Rough figures, taken from calculations and perturbed at random

formula & symmetry & case & functional & remark & result \\
\hline
InGaZnO4 & - & +2 state of mobile interstitial Ca, ordered crystalline & approximate HSE06 & - & migration energy (along [0 1 0]) 1.26 eV \\
β-Ga2O3 & - & one Ca atom in place of a host Ga atom paired with C substituting for O at nearest-neighbour distance & approximate HSE06 & the host may rearrange around C_O–Ca_Ga(+1) & ε(+1/0) referenced to the valence band edge 2.65 eV \\
hafnon, HfSiO4 & - & vacancy of O next to a vacancy of O & approximate HSE06 & - & location of ε(+1/0) above the valence band edge 3.74 eV \\
monoclinic ZrO2 & P21/c & Sr_Zr substitution beside germanium substituting for zirconium & approximate HSE06 & the host may rearrange around Ge_Zr–Sr_Zr(0); the host may rearrange around Sr_Zr(0) & binding energy (positive if they attract) (Ge_Zr(0) + Sr_Zr(0) → Ge_Zr–Sr_Zr(0)) 0.84 eV \\